Calculated results with some random noise added

compound & symmetry & system & theory & remark & result \\
\hline
alpha-Al2O3 & #167 & defect pair of calcium substituting for aluminum and an aluminum-site vacancy & approximate DFT-HSE06 & Ca_Al–v_Al(-4) may not be converged; Ca_Al–v_Al can rearrange into a lower defect & trap level E_t − E_v (3-/4-) 3.27 eV \\
zircon-type HfSiO4 & - & defect pair of an oxygen-site vacancy and an oxygen-site vacancy & approximate DFT-HSE06 & - & trap level E_t − E_v (2-/3-) 6.87 eV \\
ZB InP & - & defect pair of cadmium substituting for indium and an indium-site vacancy & approximate DFT-HSE06 & Cd_In–v_In(0) can rearrange into a lower defect; the host may rearrange around Cd_In–v_In(0); Cd_In–v_In can rearrange into a lower defect & trap level E_t − E_v (0/3-) 1.48 eV \\
CaF2 & Fm-3m & O on F's site next to Y on Ca's site & approximate DFT-HSE06 & the host may rearrange around O_F–Y_Ca(+2) & trap level E_t − E_v (2+/+) 1.64 eV \\
monoclinic HfO2 & P21/c & C on O's site next to Y on Hf's site & approximate DFT-HSE06 & C_O–Y_Hf(+5) has rearranged away from the named sites; C_O–Y_Hf(+5) may not be converged & trap level E_t − E_v (5+/3+) 2.17 eV \\
sinoite (Si2N2O) & - & defect pair of an oxygen-site vacancy and an interstitial hydrogen atom & approximate DFT-HSE06 & v_O–H_i(+3) is lower with its parts further apart; the atom fills the vacancy & trap level E_t − E_v (3+/+) 0.13 eV \\
hexagonal La2O3 & - & defect pair of hafnium substituting for lanthanum and an oxygen-site vacancy & approximate DFT-HSE06 & - & trap level E_t − E_v (3+/2+) 3.98 eV \\
ZnTe & #216 & defect pair of aluminum substituting for zinc and a zinc-site vacancy & approximate DFT-HSE06 & - & trap level E_t − E_v (0/-) 0.52 eV \\
zinc-blende GaP & - & defect pair of nitrogen substituting for phosphorus and a gallium-site vacancy & approximate DFT-HSE06 & N_P–v_Ga can rearrange into a lower defect & trap level E_t − E_v (2-/3-) 1.51 eV \\
baddeleyite (ZrO2) & - & defect pair of germanium substituting for zirconium and silicon substituting for zirconium & approximate DFT-HSE06 & - & trap level E_t − E_v (0/2-) 3.07 eV \\
ZrSiO4 & I41/amd & Al on Si's site next to La on Zr's site & approximate DFT-HSE06 & Al_Si–La_Zr(+2) can rearrange into a lower defect; the host may rearrange around Al_Si–La_Zr(+2); the host may rearrange around Al_Si–La_Zr(+1) & trap level E_t − E_v (2+/+) 0.4 eV \\
wurtzite AlN & #186 & defect pair of gallium substituting for aluminum and an aluminum-site vacancy & approximate DFT-HSE06 & Ga_Al–v_Al can rearrange into a lower defect & trap level E_t − E_v (+/0) 0.88 eV \\
ordered Hf0.5Zr0.5O2 & #7 & defect pair of tungsten substituting for hafnium and an oxygen-site vacancy, alloy in an ordered configuration & approximate DFT-HSE06 & - & trap level E_t − E_v (2+/+) 3.15 eV \\
α-BeO & - & defect pair of boron substituting for beryllium and lithium substituting for beryllium & approximate DFT-HSE06 & some electrons of B_Be–Li_Be(-4) may be the host's own; B_Be–Li_Be(-4) may not be converged; B_Be–Li_Be(-6) can rearrange into a lower defect; some electrons of B_Be–Li_Be(-6) may be the host's own; B_Be–Li_Be(-6) may not be converged & trap level E_t − E_v (4-/6-) 9.26 eV \\
bixbyite In2O3 & - & defect pair of carbon substituting for oxygen and gallium substituting for indium & approximate DFT-HSE06 & C_O–Ga_In(+6) may not be converged & trap level E_t − E_v (6+/4+) 1.62 eV \\
zinc-blende GaAs & F-43m & B on Ga's site next to S on As's site & approximate DFT-HSE06 & - & trap level E_t − E_v (+/0) 1.02 eV \\
low quartz (SiO2) & - & defect pair of hafnium substituting for silicon and interstitial oxygen & approximate DFT-HSE06 & Hf_Si–O_i(+1) is lower with its parts further apart & trap level E_t − E_v (+/0) 1.43 eV \\
cubic Y2O3 & - & defect pair of nitrogen substituting for oxygen and an interstitial hydrogen atom & approximate DFT-HSE06 & - & trap level E_t − E_v (4+/3+) 0.73 eV \\
MgO & Fm-3m & Ti on Mg's site next to interstitial H & approximate DFT-HSE06 & - & trap level E_t − E_v (0/-) 5.78 eV \\
c-Si & - & defect pair of a substitutional selenium atom and an interstitial hydrogen atom & approximate DFT-HSE06 & - & trap level E_t − E_v (+/0) 1.86 eV \\
cassiterite (SnO2) & - & defect pair of gallium substituting for tin and tantalum substituting for tin & approximate DFT-HSE06 & - & trap level E_t − E_v (+/0) 0.09 eV \\
beta-Si3N4 & - & defect pair of hafnium substituting for silicon and silicon on the nitrogen site & approximate DFT-HSE06 & - & trap level E_t − E_v (0/-) 3.26 eV \\
wurtzite GaN & #186 & defect pair of lithium substituting for gallium and sulfur substituting for nitrogen & approximate DFT-HSE06 & - & trap level E_t − E_v (+/0) 0.53 eV \\